Estimates, from a fitted model

For each compound: ML-estimated fundamental band gap [eV]; ML-estimated coefficient of thermal conductivity [W/(m K)]; ML-estimated formation enthalpy [eV atom⁻¹]; ML-estimated Debye temperature θ_D [kelvins]; ML-estimated melting point [kelvin]
Li0.6MnSiN1.4 = 1.3 12.6 -0.71 614 1469
Tl0.94Ag0.06SbSe = 0.79 0.485 -0.24 144 730
Cu0.44Ni0.11Au0.4InTe2 = 0.71 1.17 -0.29 173 943
Nb2Tl3.84Cs0.16O11 = 2.5 2.02 -1.7 302 1395
Sr2ErInTe5 = 1.4 0.69 -1.4 178 1346
Ce3ErLaTe9 = 0.31 1.18 -1.5 196 1676
ErGaO3 = 4.9 7.0 -3.1 486 2126
In0.05Ga0.95N = 3.1 47.0 -0.68 608 2139
HgSb2Se4 = 1.1 0.61 -0.25 145 765
BiI0.53Br0.47 = 0.14 0.64 -0.41 105 638
Ga0.6B0.4N (P6_3mc, No. 186) = 4.3 20.7 -0.8 756 1784
Ba0.6Sr1.4Sb2S7 = 2.1 0.73 -1.0 225 989
Yb0.07V1.93O5 = 2.1 3.22 -2.4 430 1039
Sc4AlSbS9 = 1.8 1.25 -1.7 347 1442
CaAu2F7.52Br0.48 = 3.2 1.01 -1.9 181 648
RbNiH3 = 2.5 15.1 -0.19 257 740